None of the values below was calculated or measured; each is a machine-learned estimate of what the named method would yield. Some random noise has been added.

In estimated r2SCAN, the interfacial dopant segregation energy associated with the Ti_i defect at the interface between TaRh3 and Ge(110) (remark: an idealized interface) is -3.4 eV.
For the defect binding energy (pair and separate parts all uncharged, positive means bound) of a complex of one Sc atom in place of a host Ga atom and the Sb vacancy at nearest-neighbour separation in GaSb (F-43m), estimated HSE06 yields 1.63 eV.
Estimated HSE06 binding energy (neutral pair relative to its separate neutral parts, positive if bound) for a pair of adjacent defects in bulk hexagonal BN comprising La occupying one B site and P at a site normally held by N: about 1.2 eV.
In the estimated HSE06 description of the nearest-neighbour pair of P substituting for O and Pd at an interstitial site in La2O3, the complex binding energy (sum of the two neutral formation energies minus that of the neutral pair) is 3.5 eV.
The predicted binding energy (neutral pair relative to its separate neutral parts, positive if bound) for the 1NN complex of a single Mg atom replacing Si with Ta at a site normally held by Ge in SiGe (F-43m), using estimated HSE06, is about 2.5 eV.
In the estimated HSE06 description of a vacant site bordered by two Zn and two B in substitutional positions in silicon, the total binding energy (energy released on assembling the neutral cluster from isolated neutral defects) is 4.5 eV.
Result for substitutional Na on the Ga site with the P-on-O substitution as its nearest neighbour in β-Ga2O3, estimated HSE06 level, binding energy (energy released when two neutral defects form a neutral pair): 2.03 eV.
Estimated r2SCAN | interstitial Au at the SiGe(110) face beneath a layer of NiGe (MnP type) (remark: an idealized interface) | segregation energy (minimum dopant energy over interface sites minus its energy within the semiconductor) | -2.3 eV
